This document contains no calculations or measurements, only machine-learned estimates of what each named method would give. Some random noise has been added.

At the ML-estimated HSE06 level, the pair stabilization energy (energy saved by combining two neutral defects into a neutral complex) for a defect pair in Al2O3 (C2/m) with the Li_i defect next to an interstitial W atom is -0.1 eV.
The dopant segregation energy obtained with ML-estimated r2SCAN for the P_Si substitutional defect at the interface between LaOs2 and Si(111) (remark: an idealized interface) is -1.15 eV.
The value we adopt for the ML-estimated r2SCAN+rVV10 relaxed separation work (lower of the values for leaving the impurity on the film or on the substrate) of a film of Mg(0001) on CaF2(111) (fluorite structure) with 5.2 Zr atoms per square nanometre at the interface (remark: this method failed a lab check: a work of adhesion's change between two substrates) is about 0.8 J/m2.
According to ML-estimated r2SCAN, the bulk-to-interface transfer energy (dopant energy at the best interface site minus that in the semiconductor) for the Pd interstitial at the junction of Ir (fcc) and Si(111) (remark: an idealized interface) equals -1.7 eV.
If ML-estimated HSE06 is used for rutile SnO2 containing interstitial Pt and substitutional Bi on the Sn site as nearest neighbours, the resulting association energy (energy released on pairing, with all species neutral) is 1.0 eV.
Density functional theory with ML-estimated r2SCAN puts the interfacial segregation energy for the Pd interstitial placed at the ZrGe2 (C49)-on-SiGe(001) interface (remark: an idealized interface) at -1.63 eV.
The ML-estimated r2SCAN data give the relaxed adhesion energy (work per area to split the interface, minimized over which surface keeps the impurity) for an interface holding H at 0.83 monolayer coverage between K(110) and TiC(110) (rock salt structure) (remark: not checked against measurements) as 0.8 J/m².
With the ML-estimated r2SCAN functional, the work of adhesion (energy per area to part the interface into relaxed surfaces, leaving the impurity where the energy is lower) for the Cu(111)/β-gallia-type Ga2O3(100) interface after the addition of 11.4 H atoms per square nanometre (remark: not checked against measurements) works out to about 0.05 J/m2.
ML-estimated r2SCAN interface segregation energy (lowest-energy interface site minus semiconductor bulk site) for one Li atom in an interstitial position sitting between the Pt2Si film and the Si(110) surface (remark: an idealized interface): -0.9 eV.
The short answer is that the ML-estimated HSE06 pair dissociation energy (energy needed to split the neutral pair into isolated neutral defects) for the nearest-neighbour pair of the C-on-As substitution and one Sc atom in an interstitial position in GaAs is 2.1 eV.
Property: interfacial work of separation (both surfaces relaxed, impurity retained by the one that binds it more strongly); system: the Sn(100)/tugarinovite-type MoO2(-101) interface with S at 7.4 atoms per nm² (remark: this method has passed no lab check, and failed one on pairs that react); ML-estimated r2SCAN+rVV10 value: about 1.00 J/m².
For a system consisting of the dopant-decorated vacancy Zn2N2V in Si, the ML-estimated HSE06 total binding energy (fully separated minus clustered, neutral charge states throughout) is 8.0 eV.
If ML-estimated HSE06 is used for substitutional B on the Ge site paired with Li on a host lattice site at nearest-neighbour distance in Ge, the resulting pair binding strength (energy by which the neutral pair lies below its separate neutral constituents) is about 0.5 eV.
Checked the ML-estimated HSE06 pairing energy (isolated neutral defects minus neutral pair, positive if bound) for the nearest-neighbour configuration of a single Ta adatom and the Cl_Se substitutional defect in monolayer WSe2 and got 3.08 eV.
Q: What is the ML-estimated r2SCAN segregation energy (minimum dopant energy over interface sites minus its energy within the semiconductor) for the Ru/Ge(111) interface with the S-on-Ge substitution (remark: an idealized interface)? A: about -3.0 eV.
For a system consisting of an interface holding Cr at a dose of 5.4e14 cm^-2 between TiN(001) and MgO(110) (rock salt structure) (remark: not checked against measurements), the ML-estimated r2SCAN separation energy per unit area (after relaxation, impurity kept on the side that minimizes the energy) is 1.63 J/m².
Within ML-estimated r2SCAN, the minimum segregation energy (interface minus semiconductor interior, at the most favourable site) for the Zn/Ge(001) interface with C on the Ge sublattice (remark: an idealized interface) comes to about -0.20 eV.
With exchange and correlation described by ML-estimated HSE06, the complex binding energy (sum of the two neutral formation energies minus that of the neutral pair) for a defect pair in germanium with Fe at an interstitial site next to F occupying one Ge site is 1.9 eV.
